Estimated by a model fitted to DFT

With estimated r2SCAN+rVV10, we obtain for orthorhombic WP2(010)/orthorhombic GeF2(101) (remark: this method failed a lab check: work of separation) a work of separation W_sep of 0.4 J/m². With estimated r2SCAN+rVV10, we obtain for a film of Os(0001) on W-ended CuAl2-type W2B(001) (remark: this method has passed no lab check, and failed one on pairs that react) a work of separation W_sep of 6.33 J/m².